Calculated results with some random noise added

Crystal & Case & Theory & Remark & E_mig for 3D diffusion [eV] \\
\hline
corundum Al2O3 & oxygen-vacancy-assisted migration of oxygen-site carbon, 2- charge state & approximate r2SCAN & At the highest saddle the closed shell isn't the lowest electronic state & 4.89 \\
α-quartz GeO2 & oxygen-vacancy-assisted migration of oxygen-site nitrogen, 1- charge state & approximate r2SCAN & At the highest saddle the closed shell isn't the lowest electronic state & 3.07 \\